Machine-learning estimates, not calculations

Crystal & Symmetry & Case & Functional & Remark & Result \\
\hline
ordered Hf$_{0.5}$Zr$_{0.5}$O$_2$ & Pc, No. 7 & calcium substituting for zirconium next to iron substituting for zirconium (Ca$_{\mathrm{Zr}}$–Fe$_{\mathrm{Zr}}$), modeled as an ordered alloy & ML-predicted HSE & shallow levels aren't counted & transition level above valence band (-3/-4) 3.6 eV \\
3C-SiC & F-43m & F on C's site next to S on C's site & ML-estimated HSE & shallow levels aren't counted & transition level above valence band (+2/+1) 1.92 eV \\
monoclinic HfO$_2$ & P2$_1$/c, No. 14 & hydrogen interstitial next to a vanadium interstitial & ML-predicted HSE & shallow levels aren't counted & transition level above valence band (0/-1) 4.54 eV \\
monoclinic ZrO$_2$ & P2$_1$/c, No. 14 & silicon substituting for oxygen next to an oxygen monovacancy (Si$_{\mathrm{O}}$–V$_{\mathrm{O}}$) & ML-predicted HSE & shallow levels aren't counted & transition level above valence band (+6/+4) 2.46 eV \\
monoclinic Ga$_2$O$_3$ & - & carbon substituting for oxygen next to a carbon interstitial (C$_{\mathrm{O}}$–C$_{\mathrm{i}}$) & surrogate HSE & shallow levels aren't counted & transition level above valence band (+4/+2) 1.63 eV \\
beta-Si$_3$N$_4$ & - & tin substituting for silicon next to a silicon monovacancy (Sn$_{\mathrm{Si}}$–V$_{\mathrm{Si}}$) & ML-HSE & shallow levels aren't counted & transition level above valence band (-4/-6) 5.48 eV \\
hexagonal La$_2$O$_3$ & - & carbon substituting for oxygen next to gallium substituting for oxygen (C$_{\mathrm{O}}$–Ga$_{\mathrm{O}}$) & surrogate HSE & shallow levels aren't counted & transition level above valence band (+3/+1) 2.88 eV \\
diamond cubic Si & Fd-3m, No. 227 & manganese interstitial next to a manganese interstitial (Mn$_{\mathrm{i}}$–Mn$_{\mathrm{i}}$) & ML-predicted HSE & shallow levels aren't counted & transition level above valence band (+2/+1) 0.69 eV \\
α-quartz SiO2 & P3221 & C on O's site next to Se on O's site & estimated HSE & shallow levels aren't counted & transition level above valence band (+2/+1) 2.2 eV \\
wurtzite GaN & P6$_3$mc, No. 186 & manganese substituting for gallium next to zinc substituting for gallium (Mn$_{\mathrm{Ga}}$–Zn$_{\mathrm{Ga}}$) & ML-HSE & shallow levels aren't counted & transition level above valence band (-1/-2) 2.28 eV \\
cubic GaP & - & molybdenum substituting for gallium next to selenium substituting for phosphorus (Mo$_{\mathrm{Ga}}$–Se$_{\mathrm{P}}$) & estimated HSE & shallow levels aren't counted & transition level above valence band (+1/0) 1.22 eV \\
zircon-type HfSiO$_4$ & - & rhenium substituting for hafnium next to a silicon monovacancy (Re$_{\mathrm{Hf}}$–V$_{\mathrm{Si}}$) & surrogate HSE & shallow levels aren't counted & transition level above valence band (-5/-6) 7.06 eV \\
hexagonal GeO$_2$ & - & tantalum substituting for germanium next to an oxygen monovacancy (Ta$_{\mathrm{Ge}}$–V$_{\mathrm{O}}$) & ML-estimated HSE & shallow levels aren't counted & transition level above valence band (+3/+1) 2.25 eV \\
2H-WSe2 & P63/mmc & Ba on W's site next to Ti on W's site & ML-HSE & shallow levels aren't counted & transition level above valence band (0/-1) 0.39 eV \\
alpha-Al$_2$O$_3$ & - & bromine substituting for oxygen next to iron substituting for aluminum (Br$_{\mathrm{O}}$–Fe$_{\mathrm{Al}}$) & estimated HSE & shallow levels aren't counted & transition level above valence band (+1/0) 3.64 eV \\
zinc-blende GaSb & F-43m, No. 216 & antimony monovacancy next to a chlorine interstitial (V$_{\mathrm{Sb}}$–Cl$_{\mathrm{i}}$) & ML-predicted HSE & shallow levels aren't counted & transition level above valence band (+2/0) 0.1 eV \\
2H-MoS2 & P63/mmc & Re on Mo's site next to interstitial O & estimated HSE & shallow levels aren't counted & transition level above valence band (+1/0) 1.04 eV \\
w-AlN & - & oxygen substituting for nitrogen next to a chlorine interstitial (O$_{\mathrm{N}}$–Cl$_{\mathrm{i}}$) & ML-predicted HSE & shallow levels aren't counted & transition level above valence band (+1/0) 2.14 eV \\
zinc-blende CdTe & F-43m, No. 216 & zirconium substituting for cadmium next to zirconium substituting for cadmium (Zr$_{\mathrm{Cd}}$–Zr$_{\mathrm{Cd}}$) & estimated HSE & shallow levels aren't counted & transition level above valence band (+4/+2) 0.76 eV \\
diamond-cubic Ge & Fd-3m & Zn on Ge's site next to a vacancy of Ge & ML-estimated HSE & shallow levels aren't counted & transition level above valence band (-2/-3) 0.64 eV \\
wurtzite ZnO & P63mc & Mg on Zn's site next to interstitial F & ML-estimated HSE & shallow levels aren't counted & transition level above valence band (0/-1) 0.61 eV \\
fluorite CaF$_2$ & - & germanium substituting for calcium next to tantalum substituting for calcium (Ge$_{\mathrm{Ca}}$–Ta$_{\mathrm{Ca}}$) & ML-predicted HSE & shallow levels aren't counted & transition level above valence band (+4/+3) 3.77 eV \\
rutile TiO2 & P42/mnm & Cl on O's site next to a vacancy of Ti & ML-HSE & shallow levels aren't counted & transition level above valence band (+1/0) 1.23 eV \\
zinc-blende Si$_{0.5}$Ge$_{0.5}$ & F-43m, No. 216 & silver substituting for silicon next to tin substituting for germanium (Ag$_{\mathrm{Si}}$–Sn$_{\mathrm{Ge}}$), modeled as an ordered alloy & ML-estimated HSE & shallow levels aren't counted & transition level above valence band (+1/0) 0.01 eV \\